A fitted model's guesses for known or invented materials.

ML-r2SCAN+rVV10 with HSE06 band edges run on TlBiTe2(10-11) covered by AgBr(111) finished: VBM of AgBr relative to TlBiTe2 = -0.78 eV
ML-r2SCAN+rVV10 with HSE06 band edges run on PbZrO3(001) covered by CuScS2(11-20), fit 2 finished: VBM of CuScS2 relative to PbZrO3 = 2.06 eV
ML-r2SCAN+rVV10 with HSE06 band edges run on Pm-3m SrMnO3(111) on P63/mmc AgAlO2(10-10) finished: VBM of SrMnO3 relative to AgAlO2 = -0.16 eV
ML-r2SCAN+rVV10 with HSE06 band edges run on R-3 Zn2SiO4(11-20) on P4/nmm LaOCl(001) finished: VBM of Zn2SiO4 relative to LaOCl = -0.55 eV